Values estimated by a neural network for possibly hypothetical materials (not simulated directly).

[ML-HSE06 + spin-orbit coupling] Ga0.1875Al0.8125As–In0.0625Al0.875Ga0.0625As heterointerface, strained to GaAs (001) (remark: this method failed a lab check): electron barrier from the first layer into the second = 0.0 eV